Calculated results with some random noise added

approximate HSE06 gives substitutional Li on the Zn site adjacent to substitutional Sn on the In site in indium gallium zinc oxide (InGaZnO4) in P2/m (an ordered alloy) an E_bind (> 0 is attractive) for Fermi energy at the conduction band edge of 0.4 eV.

approximate HSE06 gives a carbon–silicon divacancy in 4H-carborundum in P63mc (remark: v_Si can rearrange into a lower defect) an E_bind (> 0 is attractive) for V_C^0 + V_Si^-3 → (V_C-V_Si)^-3 of 3.72 eV.

approximate HSE06 gives Bi on Si's site next to interstitial Si in diamond cubic Si in Fd-3m an E_bind (> 0 is attractive) for Bi_Si^0 + Si_i^-1 → (Bi_Si-Si_i)^-1 of 0.88 eV.

approximate HSE06 predicts that substitutional C on the O site adjacent to substitutional Ti on the In site in cubic diindium trioxide (remark: C_O–Ti_In(+7) has rearranged away from the named sites; the host may rearrange around C_O–Ti_In(+7); C_O–Ti_In(+7) may not be converged; C_O(+6) may not be converged) has an E_bind (> 0 is attractive) for C_O^+6 + Ti_In^+1 → (C_O-Ti_In)^+7 of -1.19 eV.

approximate HSE06 predicts that Mo on W's site next to a vacancy of Se in 2H-WSe2 in P63/mmc has an E_bind (> 0 is attractive) for Mo_W^0 + V_Se^0 → (Mo_W-V_Se)^0 of 0.13 eV.

approximate HSE06 predicts that substitutional Cl on the O site adjacent to substitutional Sr on the Zr site in monoclinic zirconium(IV) oxide (remark: the host may rearrange around Cl_O(+3); the host may rearrange around Sr_Zr(0)) has an E_bind (> 0 is attractive) for Cl_O^+3 + Sr_Zr^0 → (Cl_O-Sr_Zr)^+3 of 0.85 eV.

approximate HSE06 gives substitutional Se on the P site adjacent to substitutional Zn on the In site in indium monophosphide (InP) an E_bind (> 0 is attractive) for neutral defects of 1.74 eV.

approximate HSE06 gives substitutional Sr on the Hf site adjacent to a H interstitial defect in ferroelectric orthorhombic hafnium(IV) oxide (remark: the host may rearrange around Sr_Hf–H_i(+1)) an E_bind (> 0 is attractive) for Sr_Hf^0 + H_i^+1 → (Sr_Hf-H_i)^+1 of -0.06 eV.